1. monoclinic WAlSr3N5 in C2/m, (001) facet, from the bulk band edges: ML-HSE ionization potential (IP) 4.28 eV
2. monoclinic CrScLa2Se6 in P21/c, (010) facet, from the bulk band edges: ML-HSE ionization potential (IP) 5.81 eV